* TaAgK2Se4 (No. 70): ML-r²SCAN+rVV10 electron effective mass m* 2.08 m₀
* ZrHg3S2Cl6 (No. 7): ML-r²SCAN+rVV10 electron effective mass m* 1.05 m₀
* Cs2Sr2C3O9 (No. 199): ML-r²SCAN electron effective mass m* 0.82 m₀
* Co3GdBa4O12 (No. 8): ML-r²SCAN+U electron effective mass m* 9.4 m₀